* ErAu2 on AlGaN2(000-1): ML-r2SCAN interface energy 1.32 J/m²